Rough figures, taken from calculations and perturbed at random

## Si, Se_Si defect
approximate HSE06 hybrid DFT results
transition level above valence band (+2/+1): 0.56 eV

## bixbyite Y2O3, (Hf_Y–Si_Y) defect complex
approximate HSE06 hybrid DFT results
transition level above valence band (-1/-2): 5.64 eV

## monoclinic ZrO2 (space group P21/c), Mg on Zr's site next to interstitial H
approximate HSE06 hybrid DFT results
remark: the host may rearrange around Mg_Zr–H_i(+1); the host may rearrange around Mg_Zr(+2)
binding energy (positive if they attract) (Fermi level at the host's own trapped hole's level): -0.37 eV

## HfO2 (space group Pca21), (N_O–Sr_Hf) defect complex
approximate HSE06 hybrid DFT results
remark: the host may rearrange around N_O–Sr_Hf(+5); N_O–Sr_Hf(+5) may not be converged; the host may rearrange around N_O(+5); N_O(+5) may not be converged
binding energy (positive if they attract) (N_O(+5) + Sr_Hf(0) → N_O–Sr_Hf(+5)): 1.43 eV

## rhombohedral perovskite AlLaO3, (Mg_Al–Vac_La) defect complex
approximate HSE06 hybrid DFT results
binding energy (positive if they attract) (Mg_Al(-1) + v_La(-3) → Mg_Al–v_La(-4)): -0.45 eV

## W, Vac_W-mediated Si_W diffusion
approximate r2SCAN meta-GGA results
migration barrier (in all three dimensions): 1.9 eV

## ZnSe, (Vac_Se–H_i) defect complex
approximate HSE06 hybrid DFT results
binding energy (positive if they attract) (Fermi level at the conduction band's bottom): 1.72 eV

## α-quartz SiO2, (S_O–H_i) defect complex
approximate HSE06 hybrid DFT results
binding energy (positive if they attract) (between neutral defects): 0.03 eV

## 4H-SiC, (B_C–S_C) defect complex
approximate HSE06 hybrid DFT results
binding energy (positive if they attract) (B_C(-1) + S_C(0) → B_C–S_C(-1)): 0.25 eV

## alpha-Al2O3 (space group R-3c), Ca on Al's site next to Ti on Al's site
approximate HSE06 hybrid DFT results
binding energy (positive if they attract) (Ca_Al(-1) + Ti_Al(-1) → Ca_Al–Ti_Al(-2)): -0.61 eV

## C (space group Fd-3m), (Be_C–Be_C) defect complex
approximate HSE06 hybrid DFT results
binding energy (positive if they attract) (Be_C(-1) + Be_C(-1) → Be_C–Be_C(-2)): 1.75 eV

## GaN (space group P63mc), Br migration by the interstitial mechanism, wurtzite, charge -1
approximate r2SCAN meta-GGA results
migration barrier (in all three dimensions): 1.18 eV

## In2O3 (space group Ia-3), Fe migration by the vacancy mechanism, bixbyite, on In's site, paired with a vacancy of In, charge -3, unpaired electrons: 5
approximate r2SCAN meta-GGA results
migration barrier (in all three dimensions): 1.78 eV

## AlN, (Ga_Al–Ge_Al) defect complex
approximate HSE06 hybrid DFT results
transition level below conduction band (+1/-1): 0.49 eV

## β-Ga2O3 (space group C2/m), (Li_Ga–Ti_Ga) defect complex
approximate HSE06 hybrid DFT results
binding energy (positive if they attract) (Fermi level at mid-gap): 1.53 eV

## Sc2O3 (space group Ia-3), Ta migration by the interstitial mechanism, bixbyite, charge +2, unpaired electrons: 3
approximate r2SCAN meta-GGA results
remark: If the spin changes on the way, to 1 unpaired electrons, the barrier in r2SCAN could be as low as 2.02 eV; If the spin changes on the way, to 1 unpaired electrons, the barrier in HSE06 could be as low as 2.12 eV
migration barrier (in all three dimensions): 2.5 eV